Machine-learning estimates, not calculations

surrogate HSE06 predicts that the 1NN complex of P occupying one Zr site with a single S atom replacing O in Hf0.5Zr0.5O2 in hafnia's polar orthorhombic form, with Hf and Zr in alternate (001) planes has a binding energy (positive if they attract) (Fermi level at the conduction band's bottom) of 1.19 eV. surrogate HSE06 predicts that Lu substituting for Ga next to a Mo_Ga substitution in monoclinic Ga2O3 has an equilibrium binding energy at mid-gap of 0.05 eV.